Machine-learning estimates, not calculations

Crystal & Theory & Work of interfacial separation [J m⁻²] \\
\hline
VRh$_3$ (111)/hexagonal C (0001) junction & ML-r2SCAN+rVV10 & 0.7 \\